formula  symmetry  case  functional  valence band maximum below the vacuum level [eV]
Be₂MgGeSe₄(101)  I-42m  from the bulk band edges  ML-DFT (r2SCAN)  5.1
ZnS(22-43)  P6₄22  from the bulk band edges  ML-hybrid DFT (HSE06)  6.6
InGaAl₂O₆(10-1)  C2/c  from the bulk band edges  ML-DFT (r2SCAN)  7.7
Y₂O₂S(10-10)  P6₃/mmc  from the bulk band edges  ML-DFT (r2SCAN)  6.0
Cs2AgCl3  Pnma  (121) surface, from the bulk band edges  ML-hybrid DFT (HSE06)  6.1
CaAg₂Cl₄(511)  Cmmm  from the bulk band edges  ML-hybrid DFT (HSE06)  7.1
Lu2In2Te3Se  R3m  (11-20) surface, from the bulk band edges  ML-r2SCAN+rVV10  3.9
ScGa3C3  P63/mmc  (0001) surface, from the bulk band edges  ML-hybrid DFT (HSE06)  2.2
AgAl₅Te₈(10-1)  C2  from the bulk band edges  ML-hybrid DFT (HSE06)  5.6
BiTaO4  C2/c  (100) surface, from the bulk band edges  ML-hybrid DFT (HSE06)  5.8
InP(110)  F-43m  from the bulk band edges  ML-DFT (r2SCAN)  5.4
Y(OH)2Cl  P21/m  (210) surface, from the bulk band edges  ML-r2SCAN+rVV10  7.0
SrNa₂NiF₆(010)  I222  from the bulk band edges  ML-hybrid DFT (HSE06)  7.7
Sr₂ScAlO₅(011)  Imma  from the bulk band edges  ML-DFT (r2SCAN)  4.0
Sr4CaS5  I4/m  (110) surface, from the bulk band edges  ML-DFT (r2SCAN)  4.7
Sr₂TiO₄(101)  Pnma  from the bulk band edges  ML-hybrid DFT (HSE06)  5.6
SrSi₂O₂N₂(10-14)  R3c  from the bulk band edges  ML-hybrid DFT (HSE06)  6.4
CdHgSeS(01-12)  P3m1  from the bulk band edges  ML-DFT (r2SCAN)  5.7
Li₂As₃P₃O₁₆(01-1)  P-1  from the bulk band edges  ML-DFT (r2SCAN)  8.9
Y₄Zr₃O₁₂(100)  C2/m  from the bulk band edges  ML-r2SCAN+rVV10  5.5
NaLi₂RhH₆(10-10)  P-3m1  from the bulk band edges  ML-hybrid DFT (HSE06)  5.6
ordered Na₀.₅Li₁.₅O(110)  Ia-3  from the bulk band edges  ML-hybrid DFT (HSE06)  5.0
Ag₂NiCr₂S₆(20-1)  C2/m  from the bulk band edges  ML-hybrid DFT (HSE06)  6.4
Y₂Ge₂O₇(211)  Pm-3m  from the bulk band edges  ML-hybrid DFT (HSE06)  7.8